A fitted model's guesses (not first-principles results).

Zr12W8.6Ti7.7Lu2.5O69.1 glass; ML-r2SCAN+rVV10 (remark: a learned potential made the glass); density: 5.69 g/cm³
Sc(SeO3)Cl (C2/m); ML-r2SCAN+rVV10; predicted band gap: 4.11 eV